Calculated results with some random noise added

| compound | symmetry | case | functional | remark | result |
|---|---|---|---|---|---|
| 4H-SiC | P63mc | nearest-neighbor Ge_Si–V_C pair | approximate HSE06 | - | E_bind for Ge_Si^{0} + V_C^{2+} -> (Ge_Si-V_C)^{2+} (energy cost of separating the pair) 0.31 eV |
| α-quartz SiO2 | P3221 | nearest-neighbor C_O–Cu_i pair | approximate HSE06 | the host may rearrange around C_O–Cu_i(-3); C_O–Cu_i(-3) may not be converged; the host may rearrange around Cu_i(-1) | E_bind for Fermi level at the conduction band minimum (energy cost of separating the pair) 0.32 eV |
| zinc-blende GaAs | F-43m | nearest-neighbor Ga_As–Ga_As pair | approximate HSE06 | - | E_bind for Ga_As^{-} + Ga_As^{0} -> (Ga_As-Ga_As)^{-} (energy cost of separating the pair) 0.86 eV |
| monoclinic HfO2 | - | nearest-neighbor C_O–H_i pair | approximate HSE06 | - | E_bind for Fermi level in the middle of the gap (energy cost of separating the pair) 1.74 eV |